Estimates, from a fitted model

For each compound: ML-estimated elastic constant C12 [GPa]; ML-estimated elastic modulus E [GPa]
Tb$_{2}$NbTl, 57, 84
TiFeLi, 32.3, 75
CsBaF$_{3}$, 23.2, 42.0
NaHCl$_{2}$, 14.7, 19.5
VCoO$_{4}$ (P3$_{1}$21), 56, 122
Sc3Mn3Si5Pt7, 125, 190
RbBaF$_{3}$, 22.0, 44.8
EuAl$_{3}$, 22.8, 102